Estimates, from a fitted model

For each compound: ML-estimated total thermal conductivity [W/(m K)]; ML-estimated highest phonon frequency [cm⁻¹]; ML-estimated modulus of compression [GPa]
Cu5B3O9F, 3.8, 1352, 99
LiCo0.4Sn1.6S4, 1.1, 376, 47.6
AgSbO2, 1.3, 640, 41.8
Cs0.3K0.7O1.87, 1.1, 1143, 22.2
CsI3Na2, 0.67, 135, 13.2
HfNa2S3, 1.9, 320, 42.3
Sr2Ca2Bi2O, 1.1, 293, 46.8
KLu(SO4)2, 2.4, 1213, 44.2
In6Sn4FeSe14, 0.64, 224, 35.3
Mn0.97Fe0.02Mg0.0047Be0.0003CO3, 4.6, 1446, 112
Sc0.04Al0.96N, 27, 782, 199
HfTaAg4F13, 0.52, 639, 48.6
Ba2Eu2CuPtO8, 2.2, 645, 118
NaIn2AgSe4 (space group I-42d), 1.0, 234, 37.3
BaIn2SnS6, 0.8, 359, 37.5
Ru7C3, 16, 658, 312
LaMg4Tl2B3O13, 2.7, 1203, 126
ZrTe1.94Se0.06, 2.5, 226, 30.8
BaAg2SiSe4, 0.47, 407, 42.3
RbEuPdO4, 3.1, 640, 86
ZnCd2GaSb3, 1.9, 208, 47.0
Cd2Ge, 12, 144, 59
RbSrF3 (rubidium strontium fluoride), 2.4, 324, 42.7
CdSe0.97S0.03, 5.0, 228, 53